Machine-learning estimates for known or invented materials (not first-principles results).

iron(III) niobate (FeNbO4) [#119], Fe on the Nb site | ML-DD-RSH-CAM (remark: further charges may be stable) | (+/0) defect level above the top of the valence band: 0.58 eV
La3CuSiSe7 [#173], substitutional Zn on the Cu site | ML-hybrid DFT (HSE06) (remark: further charges may be stable) | (+/0) defect level above the top of the valence band: 2.21 eV
Mg3NiSn2Se8 [C2/m], Sb on Sn's site | ML-hybrid DFT (HSE06) (remark: further charges may be stable) | (+/0) defect level above the top of the valence band: 0.81 eV
tellurium dioxide (TeO2) [#19], substitutional Cl on the O site | ML-hybrid DFT (HSE06) (remark: further charges may be stable) | (+/0) defect level above the top of the valence band: 2.98 eV
Ca2Bi2Se5 [#164], substitutional Zr on the Ca site | ML-r2SCAN+rVV10 with HSE06 band edges (remark: further charges may be stable) | (+/0) defect level above the top of the valence band: 1.42 eV
ZnAs2O4 [Fd-3m], As on Zn's site | ML-hybrid DFT (HSE06) (remark: further charges may be stable) | (+/0) defect level above the top of the valence band: 2.94 eV
Mg2GaSbN4 [#31], substitutional Si on the Ga site | ML-DD-RSH-CAM (remark: further charges may be stable) | (+/0) defect level above the top of the valence band: 3.20 eV
ferroelectric orthorhombic zirconia, substitutional Cl on the O site | ML-hybrid DFT (HSE06) (remark: further charges may be stable) | (+/0) defect level above the top of the valence band: 4.96 eV
Ca7SmTa4W4O24 [#2], substitutional N on the O site | ML-hybrid DFT (HSE06) (remark: further charges may be stable; 4f levels left out) | (+/0) defect level above the top of the valence band: 0.19 eV
Ca5Si2As6 [Pbam], As on Si's site | ML-r2SCAN+rVV10 with HSE06 band edges (remark: further charges may be stable) | (+/0) defect level above the top of the valence band: 0.28 eV
BaCa14Sc4MnO23 [C2/m], O vacancy | ML-DD-RSH-CAM (remark: further charges may be stable) | (+/0) defect level above the top of the valence band: 4.21 eV
ErGd2O4Cl [#123], Cl on the O site | ML-r2SCAN with HSE06 band edges (remark: further charges may be stable; 4f levels left out) | (+/0) defect level above the top of the valence band: 4.66 eV
PtWSe4 [#8], W self-interstitial | ML-hybrid DFT (HSE06) (remark: further charges may be stable) | (+/0) defect level above the top of the valence band: 0.83 eV
lead sulfide (PbS) [#225], substitutional O on the S site | ML-hybrid DFT (HSE06) (remark: further charges may be stable) | (+/0) defect level above the top of the valence band: 0.01 eV
InSiO3 [#162], substitutional F on the O site | ML-DD-RSH-CAM (remark: further charges may be stable) | (+/0) defect level above the top of the valence band: 4.64 eV
CrO3 [Ama2], As on Cr's site | ML-r2SCAN+rVV10 with HSE06 band edges (remark: further charges may be stable) | (+/0) defect level above the top of the valence band: 1.60 eV
CdSe [P63mc], As on Se's site | ML-hybrid DFT (HSE06) (remark: further charges may be stable) | (+/0) defect level above the top of the valence band: 0.20 eV
LaBi2O3F3 [Pnma], F on O's site | ML-r2SCAN+rVV10 with HSE06 band edges (remark: further charges may be stable) | (+/0) defect level above the top of the valence band: 3.49 eV
C3H5N2O4PZn [P21/c], Ge on N's site | ML-hybrid DFT (HSE06) (remark: further charges may be stable) | (+/0) defect level above the top of the valence band: 2.10 eV
CuAu2F8 [P42/m], S on F's site | ML-r2SCAN with HSE06 band edges (remark: further charges may be stable) | (+/0) defect level above the top of the valence band: 1.38 eV
GdZrO4 [#2], O self-interstitial | ML-DD-RSH-CAM (remark: further charges may be stable) | (+/0) defect level above the top of the valence band: 1.80 eV
Ti2Pt2SnSi [#6], substitutional P on the Si site | ML-hybrid DFT (HSE06) (remark: further charges may be stable) | (+/0) defect level above the top of the valence band: 1.33 eV
SrFeAlO4 [#82], substitutional Ti on the Al site | ML-r2SCAN with HSE06 band edges (remark: further charges may be stable) | (+/0) defect level above the top of the valence band: 3.75 eV
gallium nitride (GaN) [#186], substitutional Sn on the Ga site | ML-hybrid DFT (HSE06) (remark: further charges may be stable) | (+/0) defect level above the top of the valence band: 3.20 eV
Ga5SbAs4 [Cmc21], As vacancy | ML-hybrid DFT (HSE06) (remark: further charges may be stable) | (+/0) defect level above the top of the valence band: 0.54 eV
MgTiO3 [R-3], W on Ti's site | ML-r2SCAN with HSE06 band edges (remark: further charges may be stable) | (+/0) defect level above the top of the valence band: 4.19 eV
MgZn2S3 [#44], substitutional Al on the Zn site | ML-hybrid DFT (HSE06) (remark: further charges may be stable) | (+/0) defect level above the top of the valence band: 3.66 eV
Li3Cr(PO4)2 [C2/m], interstitial Cr | ML-r2SCAN with HSE06 band edges (remark: further charges may be stable) | (+/0) defect level above the top of the valence band: 3.78 eV
Mg3HgO4 [#65], substitutional Th on the Hg site | ML-r2SCAN with HSE06 band edges (remark: further charges may be stable) | (+/0) defect level above the top of the valence band: 2.16 eV
KY2MnO5 [#71], substitutional S on the O site | ML-hybrid DFT (HSE06) (remark: further charges may be stable) | (+/0) defect level above the top of the valence band: 0.58 eV
Ga2AsP [#160], substitutional Cr on the Ga site | ML-hybrid DFT (HSE06) (remark: further charges may be stable) | (+/0) defect level above the top of the valence band: 0.11 eV
Ba2SeS [#166], substitutional Cl on the S site | ML-r2SCAN+rVV10 with HSE06 band edges (remark: further charges may be stable) | (+/0) defect level above the top of the valence band: 2.88 eV